# ML estimates (not calculations)

[ML-r2SCAN+rVV10 with HSE06 band edges] P63/mmc Cd(10-10) on I41/amd ScVO4(110) (remark: this method failed a lab check): φBn = 0.28 eV
[ML-r2SCAN+rVV10 with HSE06 band edges] Pnma LaFeO3 (110) with a R-3m PdCoO2 (0001) overlayer (remark: this method failed a lab check): φBn = 1.95 eV